Estimates, from a fitted model

Columns: ML-estimated band gap E_g [eV]; ML-estimated hardness [HV]; ML-estimated thermal conductivity [W/(m K)]
V3AsPdS13 1.30 202 2.5
Fe4Te7 0.31 259 2.9
Hg3PS4Br 2.58 102 0.47
RbScTe2O6 3.92 357 1.4
GaSb0.79P0.21 0.89 529 7.4
Sn3PdSe8 0.89 158 2.3
NaIn0.9Sc0.1O2 3.94 414 4.1
monoclinic SiPbS4 (#12) 2.23 154 1.2
Rb2SnI0.49Br5.51 2.30 70 0.48
AlCs3S3 3.85 105 0.56
Bi1.64Sb0.36Te3 0.15 84 1.2
CsGdBa0.53Zn0.47Te3 2.14 138 0.60
SrCl1.84F0.16 7.55 67 1.4
Zr0.6Ti0.4O2 3.65 933 3.8
BrCNaO 4.44 100 1.7
Sr2Ni0.5Zn0.5TeO6 3.81 720 2.0
Sb2Mg4O9 4.53 909 7.8
VInH2O5 3.21 441 3.0
Cd0.14Zn0.86Se 2.46 144 4.1
Cd3Se2Cl2 2.58 75 0.9
tetragonal SnK6O5 (#107) 3.17 178 1.5
monoclinic PdHg2Cs2Cl8 (#12) 2.55 77 0.46
CuIn0.1Ga0.9Se2 1.59 330 3.9
Al2Fe2.92Mn0.08Si3 0.20 884 6.7